# Machine-learning estimates for real and hypothetical materials

compound, method, remark, Schottky barrier height for electrons [eV]
MAX-phase V2GaC(0001)/tetragonal LuPO4(100) Schottky contact, ML-r2SCAN+rVV10 with HSE06 band edges, this method failed a lab check, 3.03
cubic Cu3Au(100)/orthorhombic Ca2Ge(001) Schottky contact, ML-r2SCAN+rVV10 with HSE06 band edges, this method failed a lab check, 0.57
"monoclinic NbTe2(20-1)/rhombohedral BaSnF6(01-12) Schottky contact, fit 2", ML-r2SCAN+rVV10 with HSE06 band edges, this method failed a lab check, 1.76
hexagonal Hf(0001)/trigonal CuScS2(11-20) Schottky contact, ML-r2SCAN+rVV10 with HSE06 band edges, this method failed a lab check, 0.36
TiSi2(010) [Cmcm]/trigonal HfS2(0001) Schottky contact, ML-r2SCAN+rVV10 with HSE06 band edges, this method failed a lab check, 0.21
cubic LaMg(100)/cubic BaSe(100) Schottky contact, ML-r2SCAN+rVV10 with HSE06 band edges, this method failed a lab check, 0.08
cubic TaC(100)/tetragonal Ba4Sb2O(001) Schottky contact, ML-r2SCAN+rVV10 with HSE06 band edges, this method failed a lab check, 0.23
I4/mcm CuAl2(110) on P42/mnm GeO2(100), ML-r2SCAN+rVV10 with HSE06 band edges, this method failed a lab check, -0.15
bcc Nb(110)/rhombohedral Ga2O3(0001) Schottky contact, ML-r2SCAN+rVV10 with HSE06 band edges, this method failed a lab check, 0.59
fcc Ag(110)/cubic Na2S(111) Schottky contact, ML-r2SCAN+rVV10 with HSE06 band edges, this method failed a lab check, 1.10
fcc Pt(111)/trigonal La2O2Se(0001) Schottky contact, ML-r2SCAN+rVV10 with HSE06 band edges, this method failed a lab check, 2.21
trigonal Ag2F(10-10)/rhombohedral MgAl2Se4(0001) Schottky contact, ML-r2SCAN+rVV10 with HSE06 band edges, this method failed a lab check, 0.72
cubic HfW2(100)/cubic La2O3(110) Schottky contact, ML-r2SCAN+rVV10 with HSE06 band edges, this method failed a lab check, 0.95
fcc Co(111)/trigonal CaCd2P2(10-11) Schottky contact, ML-r2SCAN+rVV10 with HSE06 band edges, this method failed a lab check, 0.57
fcc Rh(100)/orthorhombic Cd2GeAs4(001) Schottky contact, ML-r2SCAN+rVV10 with HSE06 band edges, this method failed a lab check, 0.64
P42/n Zr3Si(100) on P-1 Te3SeO8(001), ML-r2SCAN+rVV10 with HSE06 band edges, this method failed a lab check, 1.38
C2/m TaSb2(20-1) on Pnma Na2S5(110), ML-r2SCAN+rVV10 with HSE06 band edges, this method failed a lab check, 1.81
P63/mmc Re(0001) on Pmc21 InGaN2(100) [wurtzite (11-20)], ML-r2SCAN+rVV10 with HSE06 band edges, this method failed a lab check, -0.22
fcc Au(111)/orthorhombic As2O5(110) Schottky contact, ML-r2SCAN+rVV10 with HSE06 band edges, this method failed a lab check, 1.06
cubic Mo3Si(110)/orthorhombic Pb3O4(110) Schottky contact, ML-r2SCAN+rVV10 with HSE06 band edges, this method failed a lab check, 0.14
hexagonal Cd(0001)/rhombohedral Ca2Pt3O8(0001) Schottky contact, ML-r2SCAN+rVV10 with HSE06 band edges, this method failed a lab check, 1.19
cubic ZrIr3(111)/InSe(0001) [P-6m2] Schottky contact, ML-r2SCAN+rVV10 with HSE06 band edges, this method failed a lab check, 0.14
"hexagonal C(0001)/scheelite CaWO4(112) Schottky contact, fit 2", ML-r2SCAN+rVV10 with HSE06 band edges, this method failed a lab check, 1.44
hexagonal Re(0001)/cubic C(100) Schottky contact, ML-r2SCAN+rVV10 with HSE06 band edges, this method failed a lab check, 4.29
rhombohedral Sb(0001)/hexagonal BaAgP(11-20) Schottky contact, ML-r2SCAN+rVV10 with HSE06 band edges, this method failed a lab check, 0.43
P63/mmc Hf(10-11) on Ibam Ba2ZnBi2(010), ML-r2SCAN+rVV10 with HSE06 band edges, this method failed a lab check, 0.06
Pnma Pt3Ge2(001) on P21/c Mg3P2O8(011), ML-r2SCAN+rVV10 with HSE06 band edges, this method failed a lab check, 3.15
fcc Au(110)/tetragonal SrO2(001) Schottky contact, ML-r2SCAN+rVV10 with HSE06 band edges, this method failed a lab check, 2.82
C15 YPt2(110)/rhombohedral CaCN2(01-12) Schottky contact, ML-r2SCAN+rVV10 with HSE06 band edges, this method failed a lab check, 2.33
Pbcn Mo2C(010) on Cmc21 Mg2PN3(100), ML-r2SCAN+rVV10 with HSE06 band edges, this method failed a lab check, 2.56
rhombohedral Ni3Se2(01-12)/tetragonal GeO2(100) Schottky contact, ML-r2SCAN+rVV10 with HSE06 band edges, this method failed a lab check, -0.02
Fdd2 Y3Ge5(010) on Fd-3m N(100), ML-r2SCAN+rVV10 with HSE06 band edges, this method failed a lab check, 3.08